Estimates, from a fitted model

For each compound: ML-estimated coefficient of thermal conductivity [W/(m K)]; ML-estimated bulk modulus K [gigapascals]
ordered CdGeP$_{1.5}$Sb$_{0.5}$, 3.84 70
RbBiTe$_2$, 0.68 27.6
CoTlS2, 2.40 52
Cs$_{0.8}$Rb$_{0.2}$Br, 0.68 15.6
TiV2Se4, 2.52 83
CdCuYb, 35.9 59
Cs$_3$KPb$_3$F$_{10}$, 0.60 27.9
KInO$_2$, 5.9 98
CaPbAuS$_3$F, 0.74 43.2
Sc$_3$Se$_4$, 12.2 66
GePtSe$_4$, 4.60 38.7
HgGa$_4$As$_4$Te, 2.66 66
KSr$_6$ZnIn$_4$P$_9$, 1.30 48.2
BeGeP2, 56 93
SeAsF5, 1.09 13.0
MgCu$_2$SiBi$_2$O$_8$, 1.80 87